LaScGa (P4/nmm, #129) / ML-r²SCAN / total solar absorptance of an opaque surface: 46.3 %